Compound  Theory  Remark  Unrelaxed work of separation [J m⁻²]
Tl3Ta on amorphous HfO2 with 2 O/nm² between them  ML-DFT-r2SCAN  a learned potential made the glass  1.46
V3Si on amorphous HfO2  ML-DFT-r2SCAN  a learned potential made the glass  2.78
Al3Pt on amorphous Al2O3 with 7 O/nm² between them  ML-DFT-r2SCAN  a learned potential made the glass  2.83
crystalline Mo3Mg–amorphous ZrO2 interface  ML-DFT-r2SCAN  a learned potential made the glass  2.74